Estimated by a model fitted to DFT

PtGe₂ (101) deposited on TbMg (111)
functional: ML-estimated r2SCAN+rVV10
work of separation: 2.79 J/m²

NbAs (001) deposited on PbF₂ (111)
functional: ML-estimated r2SCAN+rVV10
remark: this method failed a lab check: work of separation
work of separation: 1.27 J/m²

P63/mmc Er(0001) on Pm-3m SrMg(111)
functional: ML-estimated r2SCAN+rVV10
work of separation: 1.79 J/m²

Fe₃C (010) deposited on GdAlO₃ (100)
functional: ML-estimated r2SCAN+rVV10
remark: this method failed a lab check: work of separation
work of separation: 2.07 J/m²

I-42m Ag2ZnSnS4(001) on R-3m NiCl2(0001)
functional: ML-estimated r2SCAN+rVV10
work of separation: 0.28 J/m²

ScSe (100) deposited on RbLaS₂ (101̄1)
functional: ML-estimated r2SCAN+rVV10
remark: this method failed a lab check: work of separation
work of separation: 0.32 J/m²

Cr (110)/molybdite-structured MoO₃ (100) interface
functional: ML-estimated r2SCAN+rVV10
remark: this method failed a lab check: a work of adhesion's change between two substrates
work of separation: 2.35 J/m²

Tc (0001) deposited on Ni₂Si (100)
functional: ML-estimated r2SCAN+rVV10
work of separation: 4.35 J/m²